Machine-learning estimates, not calculations

| Compound | Symmetry | Case | Functional | Remark | Result |
|---|---|---|---|---|---|
| CuAu-I ordered In0.5Ga0.5As | No. 115 | complex of a F atom occupying an As lattice site and a Sn atom occupying a Ga lattice site, an ordered alloy | surrogate HSE06 | shallow levels aren't counted | E(1+/0) - E_VBM 0.63 eV |
| hexagonal lanthana | No. 164 | complex of a B atom occupying a La lattice site and a Ga atom occupying an O lattice site | ML-predicted HSE06 | - | binding energy for (B_La–Ga_O)^{1+} from B_La^{0} + Ga_O^{1+} (positive if bound) 2.46 eV |
| SiC | P63mc | Co migration by the interstitial mechanism, 4H, charge +2 | ML-r2SCAN | - | migration barrier 2.37 eV |
| alpha-Al2O3 | R-3c | B on Al's site next to Ca on Al's site | ML-estimated HSE06 | - | binding energy for (B_Al–Ca_Al)^{3+} from B_Al^{2+} + Ca_Al^{1+} (positive if bound) 0.49 eV |
| SrTiO3 (STO) | No. 140 | diffusion of O-site N via O vacancies, tetragonal, +3 charge state | estimated r2SCAN | - | migration barrier 1.03 eV |
| monoclinic ZrO2 | P21/c | Be on Zr's site next to Sn on Zr's site | ML-predicted HSE06 | shallow levels aren't counted | E(1+/0) - E_VBM 0.78 eV |
| cubic cerium dioxide | - | oxygen divacancy | estimated HSE06 | - | binding energy for (v_O–v_O)^{1+} from v_O^{0} + v_O^{1+} (positive if bound) 0.27 eV |
| monoclinic gallium(III) oxide | - | complex of a F atom occupying an O lattice site and a Sr atom occupying a Ga lattice site | ML-estimated HSE06 | - | binding energy for (F_O–Sr_Ga)^{0} from F_O^{1+} + Sr_Ga^{1-} (positive if bound) 0.94 eV |
| ordered Hf0.5Zr0.5O2 | No. 7 | complex of a K atom occupying a Hf lattice site and a Zn atom occupying a Zr lattice site, an ordered alloy | surrogate HSE06 | shallow levels aren't counted | E(2−/3−) - E_VBM 1.58 eV |
| GeO2 (germania) | No. 136 | interstitial Mn (Mn_i) diffusion, rutile, +2 charge state | estimated r2SCAN | - | migration barrier 0.44 eV |
| alpha-quartz silica | - | complex of an As atom occupying a Si lattice site and a Be atom occupying a Si lattice site | ML-predicted HSE06 | shallow levels aren't counted | E(1+/0) - E_VBM 1.06 eV |
| cubic indium phosphide | No. 216 | complex of a C atom occupying a P lattice site and a Ga atom occupying a P lattice site | ML-predicted HSE06 | - | binding energy for (C_P–Ga_P)^{0} from C_P^{1-} + Ga_P^{1+} (positive if bound) 0.66 eV |
| cubic gallium arsenide | - | complex of a C atom occupying an As lattice site and a N interstitial | estimated HSE06 | - | binding energy for (C_As–N_i)^{0} from C_As^{1-} + N_i^{1+} (positive if bound) 1.22 eV |
| wurtzite ZnO | P63mc | N on O's site next to P on Zn's site | ML-HSE06 | - | binding energy for (N_O–P_Zn)^{0} from N_O^{1-} + P_Zn^{1+} (positive if bound) 1.45 eV |
| In2O3 | Ia-3 | Pt migration by the interstitial mechanism, bixbyite, charge 0 | ML-estimated r2SCAN | - | migration barrier 1.31 eV |
| rutile tin dioxide | - | complex of a Ca atom occupying a Sn lattice site and a Nb atom occupying a Sn lattice site | surrogate HSE06 | shallow levels aren't counted | E_CBM - E(1+/0) 2.38 eV |
| CdTe (cadmium telluride) | No. 216 | interstitial Mn (Mn_i) diffusion, zinc-blende, +1 charge state | estimated r2SCAN | - | migration barrier 0.45 eV |
| InGaZnO4 | P2/m | Ag on In's site next to Ti on Ga's site, an ordered alloy | ML-HSE06 | - | binding energy for EF = Ev + Eg/2 (positive if bound) 0.76 eV |
| wurtzite gallium nitride | - | complex of an O atom occupying a N lattice site and a Cu interstitial | estimated HSE06 | - | binding energy for p-type limit, EF = Ev (positive if bound) -1.12 eV |
| Si2N2O | Cmc21 | In on Si's site next to Mg on Si's site | ML-estimated HSE06 | - | binding energy for p-type limit, EF = Ev (positive if bound) 0.74 eV |
| romarchite (tin monoxide) | - | complex of a Cl atom occupying an O lattice site and a Sc atom occupying a Sn lattice site | ML-predicted HSE06 | - | binding energy for (Cl_O–Sc_Sn)^{0} from Cl_O^{1+} + Sc_Sn^{1-} (positive if bound) 0.47 eV |
| cubic Y2O3 | Ia-3 | Sc on Y's site next to Sr on Y's site | ML-estimated HSE06 | - | binding energy for n-type limit, EF = Ec (positive if bound) -0.12 eV |
| YF3 | Pnma | Br migration by the interstitial mechanism, orthorhombic, charge +1 | ML-predicted HSE06 | - | migration barrier 0.98 eV |
| 2H-WSe2 | P63/mmc | B on W's site next to N on Se's site | surrogate HSE06 | - | binding energy for n-type limit, EF = Ec (positive if bound) -1.27 eV |
| C (carbon) | No. 227 | diffusion of C-site Al via C vacancies, diamond-cubic, -1 charge state | ML-predicted r2SCAN | - | migration barrier 8.11 eV |
| m-hafnia | - | complex of a Ba atom occupying a Hf lattice site and a La atom occupying a Hf lattice site | surrogate HSE06 | - | binding energy for (Ba_Hf–La_Hf)^{1+} from Ba_Hf^{1+} + La_Hf^{0} (positive if bound) 0.46 eV |
| zircon-type hafnium silicate | - | complex of an In atom occupying a Hf lattice site and a S atom occupying an O lattice site | ML-estimated HSE06 | shallow levels aren't counted | E(5+/3+) - E_VBM 0 eV |
| BeO (beryllium oxide) | No. 186 | interstitial C (C_i) diffusion, wurtzite, +4 charge state | estimated r2SCAN | - | migration barrier 2.74 eV |
| MgO (magnesium oxide) | No. 225 | complex of a Cu atom occupying a Mg lattice site and a Sn atom occupying a Mg lattice site | ML-estimated HSE06 | - | binding energy for (Cu_Mg–Sn_Mg)^{3+} from Cu_Mg^{1+} + Sn_Mg^{2+} (positive if bound) -0.63 eV |
| 2H-molybdenum disulphide | - | complex of a Ti atom occupying a Mo lattice site and a Co interstitial | estimated HSE06 | - | binding energy for n-type limit, EF = Ec (positive if bound) 0.87 eV |
| AlAs (aluminum arsenide) | No. 216 | diffusion of Al-site Zr via Al vacancies, zinc-blende, -2 charge state | estimated HSE06 | - | migration barrier 2 eV |
| sphalerite zinc telluride | - | complex of a Sn atom occupying a Zn lattice site and a missing Te atom | ML-predicted HSE06 | - | binding energy for EF = Ev + Eg/2 (positive if bound) 0.9 eV |